Surrogate-model predictions

formula	functional	remark	result
body-centered cubic tungsten(100) grown on tin(IV) fluoride (001)	ML-estimated r2SCAN+rVV10	this method failed a lab check: work of separation	interface separation energy 2.26 J m-2
R-3m PdCoO2(01-15) on P4/mbm YB4(100)	ML-estimated r2SCAN+rVV10	-	interface separation energy 2.99 J m-2
praseodymium dihydride (110) grown on silver zinc tin sulfide (001)	ML-estimated r2SCAN+rVV10	this method failed a lab check: work of separation	interface separation energy 1.47 J m-2
Fm-3m Ca(110) on P63/mmc Zr(10-11)	ML-estimated r2SCAN+rVV10	-	interface separation energy 1.71 J m-2
YAg(111) grown on dimolybdenum nitride (001)	ML-estimated r2SCAN+rVV10	-	interface separation energy 2.79 J m-2
CuAu(101) on PdCoO2(01−11) (delafossite structure)	ML-estimated r2SCAN+rVV10	this method has passed no lab check, and failed one on pairs that react	work of interfacial separation per unit area 1.77 J m-2
P63/mmc Ti3AlC2(0001) on Pnma SrCaSn(100)	ML-estimated r2SCAN+rVV10	this method failed a lab check: work of separation	interface separation energy 1.53 J m-2
barium germanate (001) grown on scandium phosphate (110)	ML-estimated r2SCAN+rVV10	-	interface separation energy 0.81 J m-2
lutetium(10-10) grown on platinum ditelluride (0001)	ML-estimated r2SCAN+rVV10	-	interface separation energy 2.2 J m-2
zinc indium selenide (100) grown on tetragonal germanium dioxide (100)	ML-estimated r2SCAN+rVV10	-	interface separation energy 0.18 J m-2
titanium(10-11) grown on indium(I) bromide (010)	ML-estimated r2SCAN+rVV10	this method failed a lab check: work of separation	interface separation energy 1.68 J m-2
dimolybdenum boride (211) grown on rhodium(100)	ML-estimated r2SCAN+rVV10	-	interface separation energy 5.75 J m-2
NbIr3(110) grown on lithium(110)	ML-estimated r2SCAN+rVV10	-	interface separation energy 3.32 J m-2
iridium(111) grown on trivanadium silicide (100)	ML-estimated r2SCAN+rVV10	-	interface separation energy 5.84 J m-2
SiC2N4(100) grown on CsHgF3(100)	ML-estimated r2SCAN+rVV10	-	interface separation energy 0.6 J m-2
copper(111) grown on calcium molybdate (001)	ML-estimated r2SCAN+rVV10	this method failed a lab check: work of separation	interface separation energy 0.62 J m-2
YNi2(111) grown on calcium iodide (0001)	ML-estimated r2SCAN+rVV10	this method failed a lab check: work of separation	interface separation energy 0.48 J m-2
sodium chloride (100) grown on VFeSb(100)	ML-estimated r2SCAN+rVV10	-	interface separation energy 0.71 J m-2
Cu3Au(100) grown on lithium bromide (110)	ML-estimated r2SCAN+rVV10	this method failed a lab check: work of separation	interface separation energy 0.65 J m-2
yttrium dititanate (110) grown on indium phosphide (110)	ML-estimated r2SCAN+rVV10	-	interface separation energy 0.6 J m-2
beryllium telluride (110) grown on strontium hafnate (001)	ML-estimated r2SCAN+rVV10	-	interface separation energy 1.76 J m-2
cobalt disilicide (111) grown on yttrium oxyfluoride (0001)	ML-estimated r2SCAN+rVV10	this method failed a lab check: work of separation	interface separation energy 0.62 J m-2
titanium diantimonide (110) grown on CuAu(001)	ML-estimated r2SCAN+rVV10	-	interface separation energy 2.62 J m-2
neodymium(0001) grown on rhenium(10-10)	ML-estimated r2SCAN+rVV10	-	interface separation energy 3.52 J m-2